# ML estimates for known or invented materials

| Compound | Space group | Case | Functional | Remark | Result |
|---|---|---|---|---|---|
| amorphous Al1O1.09N0.27 on SiGe | - | - | ML-r²SCAN with hybrid band edges | a learned potential made the glass; this method failed a lab check | conduction band offset of the insulator with respect to the semiconductor 1.78 eV |
| triclinic KCN | P1, No. 1 | native N interstitial | ML-HSE06 | further charges may be stable | (+/0) thermodynamic transition level above the valence band edge 2.12 eV |
| orthorhombic Cs<sub>2</sub>BeS<sub>2</sub> | Ibam, No. 72 | - | ML-r²SCAN+rVV10 | - | effective mass of a hole (m*<sub>h</sub>) 1.86 m₀ |
| tetragonal HfPtCu<sub>2</sub> (001) | I4/mmm, No. 139 | - | ML-r²SCAN+rVV10 | - | surface energy σ 2.32 J/m2 |